Estimates from a network trained on simulations for materials that may not exist (not first-principles results):

[ML-r²SCAN+U and HSE06] Cd2F9NiTl3 (P-3m1, No. 164): clamped-ion dielectric permittivity ε(∞) = 3.12
[ML-DFT-r2SCAN] WPt3 (P2/m): incompressibility = 298 GPa
[ML-G0W0 from HSE06 with spin-orbit coupling] CuHfKSTe2 (P2_1, No. 4): estimated band gap = 1.09 eV
[ML-DFT-r2SCAN] La2NiPt4Sn3 (Fmmm, No. 69): plasma frequency = 3.39 eV
[ML-r²SCAN+rVV10 with HSE06 band edges] Pt(111) on a diamond-structured C(001) substrate: φBn = 4.47 eV
[ML-DFT-r2SCAN] GaAs(110)–VB2 interface: interface energy = 1.71 J/m^2
[ML-HSE06 + SOC] GaAs/Zn0.3125Cd0.6875Se on InP0.75Sb0.25(001) (remark: this method failed a lab check): conduction band offset ΔEc (positive if lower in the first layer) = 0.07 eV
[ML-DFT-PBEsol] NaBeB3 (Pmn21): G = 76 GPa